ML estimates for known or invented materials:

MgInGaS4 [I-4], (100) surface by an ML model of the study of adsorption in HSE06+D4 (starting from r²SCAN+rVV10's structures) => HSE06-D4 E_ad of H 0.5 eV
orthorhombic PuIn2FeO8 [Cmmm, orthorhombic], at 300 K by ML-r²SCAN+U => isotopically pure κ_ph 7 W/m-K
rhombohedral Al7Ag2Y3 [R-3m, rhombohedral], silver–aluminum anti-site defect pair, charge: 0 by ML-r2SCAN meta-GGA => formation energy of a close antisite pair 0.5 eV
rhombohedral ordered HgSe0.75S0.25 [R3m, rhombohedral] by ML-r2SCAN meta-GGA => shear elastic modulus 14 GPa
orthorhombic V2NaO5 [Cmc2_1, orthorhombic] by ML-r²SCAN+U (remark: without LO-TO splitting) => highest phonon wavenumber at q = 0 (without LO–TO splitting) 1000 cm-1
Y3ScSe4 [Cmmm], (010) surface by ML-r²SCAN+rVV10 => electron work function 2.7 eV
triclinic Sr2P6O11 [P1, triclinic] by ML-r2SCAN meta-GGA => clamped-ion dielectric permittivity ε(∞) 3.0
CoMnTa2O8 [Immm] by ML-r²SCAN+U => shear elastic modulus 95 GPa
orthorhombic NbTiN [Pmmn, orthorhombic] by ML-r2SCAN meta-GGA => shear elastic modulus 101 GPa
rhombohedral Ir3Zr2Si [R-3m, rhombohedral] by ML-r2SCAN meta-GGA => intrinsic resistivity at 300 K 40 μΩ-cm
triclinic ZnSiO3 (010) [P-1, triclinic] by ML-r2SCAN meta-GGA => surface energy γ 0.7 J/m2
tetragonal AgI3O8 [I-4, tetragonal] by ML-r2SCAN meta-GGA => shear elastic modulus 14 GPa
rhombohedral ordered ZnSe0.5S0.5 (0001) [R3m, rhombohedral] by ML-r2SCAN meta-GGA => ionization potential 6.0 eV
trigonal Ca7Sc2Ge2WO17 [P-3m1, trigonal] by ML-r2SCAN meta-GGA => κ_L (avg., isotopically pure, 300 K, r2SCAN-BTE) 3.2 W/m-K
hexagonal HfThLa2O7 [P-6m2, hexagonal] by ML-r²SCAN+rVV10 => shear elastic modulus 74 GPa
BaTiO3–PbTiO3 heterointerface grown on KTa0.5Sb0.5O3(001) by an ML model of a dielectric-dependent hybrid + SOC (remark: this method failed a lab check) => ΔE_c (PbTiO3 relative to BaTiO3) 0.1 eV
BeO [P42/mnm], Co on Be's site by ML-r²SCAN with HSE06 band edges (remark: further charges may be stable) => (0/-1) CTL above the VBM 6.5 eV
CoInZn [F-43m] by ML-r2SCAN meta-GGA => shear elastic modulus 33 GPa
K in the Ta matrix (T = 600 K) by ML-r2SCAN meta-GGA => segregation free energy at grain boundaries (ΔF_seg) -1.8 eV
tetragonal Ag2ZrMn3 [P4mm, tetragonal] by ML-r2SCAN meta-GGA => shear elastic modulus 44 GPa
amorphous As37Ge10In8Se45 by ML-r²SCAN+rVV10 (remark: a learned potential made the glass) => elastic modulus 22 GPa
cubic NiReCr3GeN (110) [F-43m, cubic] by ML-r2SCAN meta-GGA => surface energy γ 2.1 J/m2
Fm-3m Pd(100) on Pa-3 MgTe2(110) by ML-r²SCAN+rVV10 (remark: this method failed a lab check) => separation work 2.4 J/m2
Pnma MgB4(100) on Pmn21 Ag3PS4(010) by ML-r²SCAN+rVV10 with HSE06 band edges => ΔE_v (MgB4 relative to Ag3PS4) 1.9 eV
monoclinic Zr2SrO5 [C2/m, monoclinic], vanadium-for-Zr substitution by ML-r²SCAN with HSE06 band edges (remark: further charges may be stable) => (0/-1) CTL above the VBM 3.2 eV
trigonal Ga36PN35 [P3m1, trigonal] by ML-HSE06+D3 => formation enthalpy -0.6 eV atom⁻¹
orthorhombic SnNiCo (011) [Pnma, orthorhombic] by ML-r2SCAN meta-GGA => surface energy γ 1.2 J/m2
Ba3Pd8N [P63/mmc] by ML-r2SCAN meta-GGA => formation enthalpy -0.5 eV atom⁻¹
trigonal HfS2 [P-3m1, trigonal], Dy_Hf center, in the growth that favours it most by ML-r²SCAN+rVV10 with HSE06 band edges (remark: further charges may be stable) => defect formation energy E^f for a mid-gap Fermi level 0.8 eV
orthorhombic SnThO4 [Cmmm, orthorhombic] by ML-HSE06 hybrid DFT => estimated bandgap energy 4.0 eV
tetragonal Ga12PdCa2 (100) [P4/mmm, tetragonal] by ML-r2SCAN meta-GGA => electron work function 4.1 eV
hexagonal In [P6_3/mmc, hexagonal], dilute limit of Ti doping by ML-r2SCAN meta-GGA => solution energy relative to the elemental solute 0.4 eV